Approximate values from a learned model for possibly hypothetical materials:

We ran ML-hybrid DFT (HSE06) on RaSr2AsO10 (space group P-1, no. 2) and found that its predicted band gap is 2.3 eV.
When NaSr3OsO6 (space group R-3c, no. 167) is calculated with ML-hybrid DFT (HSE06), the predicted band gap is 2.8 eV.